Surrogate-model predictions

When a Hf3Al3C5 (0001)/SrIn2O4 (100) junction is calculated with ML-estimated r2SCAN+rVV10 (remark: this method failed a lab check: work of separation), the separation work is 3.43 J m-2.
We ran ML-estimated r2SCAN+rVV10 on a RuO2 (110)/BeSe (110) junction (remark: this method failed a lab check: work of separation) and found that its separation work is 1.23 J m-2.
When an Ir2P (111)/YTaO4 (010) junction is calculated with ML-estimated r2SCAN+rVV10 (remark: this method failed a lab check: work of separation), the separation work is 0.92 J m-2.
We ran ML-estimated r2SCAN+rVV10 on a LiPb (11-20)/NbTe2 (10-1) junction and found that its separation work is 0.48 J m-2.
We ran ML-estimated r2SCAN+rVV10 on an In (110)/AcOCl (001) junction (remark: this method failed a lab check: work of separation) and found that its separation work is 0.25 J m-2.
When TiAl(101) on Ru-ended RuSi(111) (caesium chloride structure) is calculated with ML-estimated r2SCAN+rVV10 (remark: this method has passed no lab check, and failed one on pairs that react), the ideal work of separation (W_sep) is 4.04 J m-2.
We ran ML-estimated r2SCAN+rVV10 on an YCu5 (10-10)/Lu (10-11) junction and found that its separation work is 3.08 J m-2.
When P41212 Ti5Si4(100) on Fd-3m Ge(111) is calculated with ML-estimated r2SCAN+rVV10 (remark: this method failed a lab check: work of separation), the separation work is 2.59 J m-2.